| Crystal | Method | Interface energy E_int [J m-2] |
|---|---|---|
| TaIr/CdTe(110) interface | ML-r²SCAN | 1.3 |